| crystal | functional | remark | result |
|---|---|---|---|
| amorphous Se37Ge33Te30 | ML-r²SCAN+D3 | a learned potential made the glass | estimated gap without tail states 1.19 eV |
| amorphous Si84La11Al5 oxynitride with 9% N | ML-r²SCAN | a learned potential made the glass | estimated gap with tail states 3.82 eV |
| amorphous Ta0.45Si0.36Ti0.19O1.28N0.63 | ML-r²SCAN | a learned potential made the glass | estimated gap with tail states 2.22 eV |
| amorphous Ge7As6S75Se12 | ML-HSE | a learned potential made the glass | estimated gap without tail states 2.95 eV |
| amorphous Ge42S24Sb22Ga12 | ML-r²SCAN+D3 | a learned potential made the glass | estimated gap without tail states 1.27 eV |
| amorphous Te74Ga16Y10 oxide | ML-r²SCAN | a learned potential made the glass | estimated gap with tail states 2.54 eV |
| amorphous Se67Sb33 | ML-r²SCAN+D3 | a learned potential made the glass | estimated gap without tail states 1.08 eV |
| amorphous Sb37Se11S52 | ML-HSE | a learned potential made the glass | estimated gap without tail states 2.14 eV |
| amorphous Te37As33Si30 | ML-HSE | a learned potential made the glass | estimated gap without tail states 1.65 eV |
| amorphous Sb94La6 oxynitride with 22% N | ML-HSE | a learned potential made the glass | estimated gap with tail states 2.80 eV |
| amorphous S14Ge5Sb3Se78 | ML-HSE | a learned potential made the glass | estimated gap without tail states 2.23 eV |
| amorphous Te36Se31Ge27Si6 | ML-r²SCAN+D3 | a learned potential made the glass | estimated gap without tail states 1.19 eV |